Surrogate-model predictions

formula, symmetry, system, functional, remark, result
diamond cubic silicon, "Fd-3m, cubic", S_Si–Li_i pair, ML-estimated DFT-HSE06, shallow levels aren't counted, (+1/0) thermodynamic transition level above the valence band edge 1.05 eV
rocksalt magnesium oxide, -, Na_Mg–Te_O pair, ML-predicted DFT-HSE06, -, "pair binding energy (Na_Mg (q = -1) + Te_O (q = +3) ⇌ (Na_Mg-Te_O) (q = +2), isolated defects minus complex) 1.92 eV"
monoclinic hafnium oxide, "P2_1/c, monoclinic", Cd_Hf–N_O pair, ML-estimated DFT-HSE06, shallow levels aren't counted, (+5/+4) thermodynamic transition level above the valence band edge 0.22 eV
hexagonal gallium nitride, -, Cu_Ga–Cl_i pair, surrogate DFT-HSE06, -, "pair binding energy (neutral pair from neutral constituents, isolated defects minus complex) 3.16 eV"
beta-gallium oxide, -, V_Ga–Li_i pair, surrogate DFT-HSE06, shallow levels aren't counted, acceptor ionization energy (0/-1) 1.33 eV
4H-silicon carbide, -, Ag_Si–Si_C pair, surrogate DFT-HSE06, -, "pair binding energy (EF at midgap, isolated defects minus complex) 1.24 eV"
h-boron nitride, -, Ge_B–V_B pair, estimated DFT-HSE06, shallow levels aren't counted, (-1/-2) thermodynamic transition level above the valence band edge 3.78 eV
alpha-quartz SiO2, P3221, Be on Si's site next to interstitial Li, ML-estimated DFT-HSE06, -, "pair binding energy (Be_Si (q = -1) + Li_i (q = +1) ⇌ (Be_Si-Li_i) (q = 0), isolated defects minus complex) 1.85 eV"
Y3Al5O12, Ia-3d, "Cr migration by the interstitial mechanism, garnet, charge 0", ML-DFT-r2SCAN, -, migration barrier 0.82 eV
tetragonal strontium titanate, -, Li_Sr–Sc_Ti pair, surrogate DFT-HSE06, -, "pair binding energy (Li_Sr (q = -1) + Sc_Ti (q = -1) ⇌ (Li_Sr-Sc_Ti) (q = -2), isolated defects minus complex) -0.09 eV"
ordered Hf0.5Zr0.5O2, "Pc, monoclinic", "B_Hf–Ti_Hf pair, compositionally ordered alloy", ML-predicted DFT-HSE06, shallow levels aren't counted, acceptor ionization energy (0/-1) 1.1 eV
HfSiO4, I41/amd, "Ta migration by the interstitial mechanism, zircon-type, charge +1", ML-DFT-r2SCAN, -, migration barrier 0.62 eV
c-indium oxide, -, Ag_In–Al_In pair, surrogate DFT-HSE06, shallow levels aren't counted, (-1/-2) thermodynamic transition level above the valence band edge 1.6 eV
β-Si3N4, P63/m, C on N's site next to Sn on Si's site, surrogate DFT-HSE06, shallow levels aren't counted, (-1/-3) thermodynamic transition level above the valence band edge 4.9 eV
titanium dioxide (TiO2), "P4_2/mnm, tetragonal", "migration of the Pt interstitial, rutile, neutral charge state", ML-DFT-HSE06, -, migration barrier 1 eV
2H-tungsten disulfide, "P6_3/mmc, hexagonal", Ca_W–Ti_W pair, ML-estimated DFT-HSE06, -, "pair binding energy (neutral pair from neutral constituents, isolated defects minus complex) 0.86 eV"
Au, Fm-3m, "As migration by the vacancy mechanism, fcc, on Au's site, paired with a vacancy of Au", ML-predicted DFT-r2SCAN, -, migration barrier 0.36 eV
α-quartz germanium dioxide, -, Si_Ge–Fe_i pair, ML-estimated DFT-HSE06, -, "pair binding energy (neutral pair from neutral constituents, isolated defects minus complex) 0.03 eV"
alumina (Al2O3), "C2/m, monoclinic", "migration of the Mo interstitial, θ-phase, 1+ charge state", estimated DFT-HSE06, -, migration barrier 0.67 eV
rhombohedral perovskite lanthanum aluminate, -, Ge_La–S_O pair, surrogate DFT-HSE06, -, "pair binding energy (Ge_La (q = +1) + S_O (q = 0) ⇌ (Ge_La-S_O) (q = +1), isolated defects minus complex) 1.23 eV"
TiN, Fm-3m, "He migration by the interstitial mechanism, rock-salt", estimated DFT-r2SCAN, -, migration barrier 0.68 eV
wurtzite aluminum nitride, "P6_3mc, hexagonal", C_N–Ni_Al pair, ML-predicted DFT-HSE06, -, "pair binding energy (C_N (q = +1) + Ni_Al (q = +1) ⇌ (C_N-Ni_Al) (q = +2), isolated defects minus complex) 2.33 eV"
zinc-blende GaP, F-43m, Li on Ga's site next to a vacancy of P, ML-DFT-HSE06, shallow levels aren't counted, (+1/-1) thermodynamic transition level above the valence band edge 0.7 eV
CuAu-I ordered InGaAs2, P-4m2, "Mn on Ga's site next to Na on Ga's site, an ordered alloy", ML-DFT-HSE06, shallow levels aren't counted, (-1/-2) thermodynamic transition level above the valence band edge 0.33 eV
alpha-germanium, -, Zn_Ge–Cl_i pair, surrogate DFT-HSE06, -, "pair binding energy (neutral pair from neutral constituents, isolated defects minus complex) 1.66 eV"
C-type yttrium oxide, -, As_Y–O_i pair, surrogate DFT-HSE06, shallow levels aren't counted, (+2/0) thermodynamic transition level below the conduction band edge 4.18 eV
monoclinic zirconia, -, C_O–Sn_Zr pair, ML-estimated DFT-HSE06, shallow levels aren't counted, (+2/-2) thermodynamic transition level below the conduction band edge 2.15 eV
tin monoxide (SnO), "P4/nmm, tetragonal", "migration of the C interstitial, tetragonal, neutral charge state", estimated DFT-r2SCAN, -, migration barrier 1.3 eV
wurtzite beryllium oxide, "P6_3mc, hexagonal", As_O–N_O pair, ML-predicted DFT-HSE06, -, "pair binding energy (As_O (q = -1) + N_O (q = -1) ⇌ (As_O-N_O) (q = -2), isolated defects minus complex) -0.55 eV"